Machine-learning estimates, not calculations

| Formula | Case | Functional | Remark | Result |
|---|---|---|---|---|
| monoclinic HfO2 | iron at a hafnium site next to interstitial oxygen | surrogate HSE06 | - | binding energy (positive if they attract) (Fe_Hf(0) + O_i(+1) → Fe_Hf–O_i(+1)) 0.84 eV |
| 4H-SiC | Sb at a site normally held by C with the Cl-on-Si substitution as its nearest neighbour | estimated HSE06 | shallow levels aren't counted | ε(0/-1) measured down from the conduction band edge 0.56 eV |